Estimates, from a fitted model

Columns: ML-estimated fundamental band gap [eV]; ML-estimated volume per atom [Å³]
Y(NaSe)3 = 2.72 25.8
ordered Al0.5Ga0.5AgSe2 = 2.20 24.2
P213 RuSi0.92Ge0.08 = 0.32 13.05
AgK2YbN2O8 = 2.95 14.41
K3WBrO4 = 4.90 21.6
HoBiSeBr4 = 1.96 32.2
ZrS0.3Se1.7 = 1.15 24.7
Cu0.55Al0.83Ge0.17S2 = 2.22 18.48
K3Bi6BrO10 = 2.82 19.92
CsBiTe2 = 0.54 40.3
Ca2Ga8PbO15 = 4.25 13.68
CeZn3Sb3 = 0.14 25.7
Na8Ce2Br18O53 = 3.38 15.52
Na2In2Ge0.8Si0.2Se6 = 2.48 28.3
SrFe2V2O8 = 1.58 12.89
SrTi0.7Zr0.3O3 = 3.28 12.44